# A fitted model's guesses for real and hypothetical materials

formula  symmetry  functional  resistivity times mean free path [×10⁻¹⁶ Ω m²]
Y3IrPt2Al3  P-62m  ML-DFT (r2SCAN)  15
Ag2As4Sc  I4/mmm, #139  ML-DFT (r2SCAN)  15
Ag3Al3GeNb2  Pmmm, #47  ML-DFT (r2SCAN)  20
Ag16Au3Ta3Zn12  F-43m, #216  ML-DFT (r2SCAN)  25
AgMn4Rh2Sm2Zn6  Fm-3m, #225  ML-DFT (r2SCAN)  24
ScLuAgCu  F-43m  ML-DFT (r2SCAN)  11
AsPt4Sn3Sr2  P-4m2, #115  ML-DFT (r2SCAN)  17
MgPd14Ta  P4/mmm, #123  ML-DFT (r2SCAN)  12
tin antimonide  Cmcm, #63  ML-r²SCAN+rVV10  14
Mn8MoRu3  P3m1, #156  ML-DFT (r2SCAN)  29
ordered PdIn0.25Al0.75  R3, #146  ML-DFT (r2SCAN)  17
Au12Co3Cu12Ni4  C2/c, #15  ML-DFT (r2SCAN)  14
AuSc2Si4  P-62m, #189  ML-DFT (r2SCAN)  21
Pd2SnSr3  P4/mmm, #123  ML-DFT (r2SCAN)  20
GeLaSb  Cmcm, #63  ML-DFT (r2SCAN)  23
Fe2GePdW  P1, #1  ML-DFT (r2SCAN)  23
Au2Co2Sn  R-3m, #166  ML-DFT (r2SCAN)  13
Ba4Bi6In15Zr5  Cmmm, #65  ML-DFT (r2SCAN)  39
NbPd3Zr4  P63/mmc, #194  ML-DFT (r2SCAN)  13
O12Pr6Sb  R-3, #148  ML-DFT (r2SCAN)  89
Cu8Ho8Pb7Pd  Fmm2, #42  ML-DFT (r2SCAN)  34
AlC3Ca6Cu3In2  Amm2, #38  ML-DFT (r2SCAN)  24
B2Ca2Ge2Si  C2/m, #12  ML-DFT (r2SCAN)  37
As4BiGe3Ni4  P3m1, #156  ML-r²SCAN+rVV10  19